Estimates for ideal, clean interfaces

Calculations on ScSb(100)/Ba2CaWO6(110) with surrogate r2SCAN+rVV10 (remark: this method failed a lab check: work of separation) yield a work of separation of 1.4 J/m^2.

With surrogate r2SCAN+rVV10, we obtain for Pm-3m YMg(100) on Pm-3m NiAl(110) a work of separation of 2.61 J/m^2.

Calculations on CuGaO2(01-12)/AgGaSe2(101) with surrogate r2SCAN+rVV10 yield a work of separation of 0.87 J/m^2.

Calculations on Pnnm Ti2Se(100) on Pm-3m HoRh(110) with surrogate r2SCAN+rVV10 yield a work of separation of 2.95 J/m^2.

With surrogate r2SCAN+rVV10, we obtain for Fm-3m Th(100) on I4/mmm Ba2ZnN2(110) (remark: this method failed a lab check: work of separation) a work of separation of 1.82 J/m^2.

With surrogate r2SCAN+rVV10, we obtain for I41/a HfGeO4(112) on I4/mmm CaO2(001) a work of separation of 1.03 J/m^2.

Calculations on Ta2C(01-11)/ScAl3(100) with surrogate r2SCAN+rVV10 yield a work of separation of 3.41 J/m^2.

With surrogate r2SCAN+rVV10, we obtain for Co2FeAl(110)/ZrC(100) a work of separation of 2.58 J/m^2.